Learned estimates of DFT results for real and hypothetical materials (not simulated directly).

| Formula | Method | Remark | Elastic modulus [GPa] |
|---|---|---|---|
| melt-quenched amorphous Se₆₅W₂₁Si₁₄ | ML-r²SCAN+rVV10 | a learned potential made the glass | 26.9 |
| melt-quenched amorphous In₂O₃-SnO₂-SiO₂-WO₃ (molar ratio 48.1:29.6:14.8:7.4) | ML-r²SCAN+rVV10 | a learned potential made the glass | 103 |
| amorphous Ba41Ti34Hf25 oxide | ML-r²SCAN+rVV10 | a learned potential made the glass | 68 |
| melt-quenched amorphous SiO₂-GeO₂-ZrO₂ (molar ratio 45:39:16) | ML-r²SCAN+rVV10 | a learned potential made the glass | 58 |
| amorphous Bi78N12Nb10 oxide | ML-r²SCAN+rVV10 | a learned potential made the glass | 44.4 |
| a-Fe₇₂Co₁₄Zr₁₄ | ML-r2SCAN | a learned potential made the glass; the modulus is about 15% above a fully relaxed glass's | 133 |
| melt-quenched amorphous Ta₂O₅-GeO₂-TiO₂ (molar ratio 42.9:47.1:10) | ML-r²SCAN+rVV10 | a learned potential made the glass | 80 |
| melt-quenched amorphous Al₀.₇₃Ge₀.₂₇O₁.₀₉N₀.₃₆ | ML-r²SCAN+rVV10 | a learned potential made the glass | 157 |